| Crystal | Symmetry | Theory | Zero-point vibrational energy (ZPVE) [meV per atom] |
|---|---|---|---|
| Hf3Sc3NiPdRh4 | P-3m1 | ML-r2SCAN | 25.8 |
| Rb2PbCl6 | Fm-3m | ML-r2SCAN+rVV10 | 22.8 |
| KUO2(NO3)3 | C2/c, No. 15 | ML-r2SCAN | 96 |
| Zn8MoTe7O32 | C2, No. 5 | ML-r2SCAN+rVV10 | 70.7 |
| CaMnSe2 | P-4m2 | ML-r2SCAN+rVV10 | 27.6 |
| SiRuO4 | P2/c | ML-r2SCAN | 89 |
| Nb2N | Fd-3m, No. 227 | ML-r2SCAN | 56.1 |
| Ba2HfThSi4Ru4 | Pmm2, No. 25 | ML-r2SCAN | 34.8 |
| Sr2ZnSbAs | Cmc21 | ML-r2SCAN+rVV10 | 21.9 |
| Ba3Nb2O7 | I4/mmm, No. 139 | ML-r2SCAN | 52.3 |
| TiVO4 | C2/m | ML-r2SCAN+U | 75 |
| ZnGaSe2 | Pnnm, No. 58 | ML-r2SCAN+rVV10 | 27.9 |
| Sc5Pt10Si16 | F-43m | ML-r2SCAN | 42.8 |
| Cs2AuInF6 | C2/m, No. 12 | ML-r2SCAN | 34.8 |
| Pb6MoO6(BO3)2 | Cmcm | ML-r2SCAN+rVV10 | 65.7 |
| KHgF3 | Pm-3m, No. 221 | ML-r2SCAN | 27.3 |